| Compound | Symmetry | Theory | Remark | Result |
|---|---|---|---|---|
| Fm-3m Pb(110) on P-3m1 SnSe2(0001) | - | ML-r2SCAN+rVV10 | - | interface dipole -1.71 eV |
| Ti3Ga on top of germanium(110) | - | ML-r2SCAN with HSE06 band edges | this method failed a lab check | hole barrier 0.15 eV |
| tetragonal calcium magnesium platinum antimonide Ca2MgPt4Sb3 | P-4m2 | ML-DFT (r2SCAN) | - | states at the Fermi level 0.431 per eV per atom |
| monoclinic Hf3Zr6Zn8Ag4P12 | Pm | ML-DFT (r2SCAN) | - | Young's modulus 139 GPa |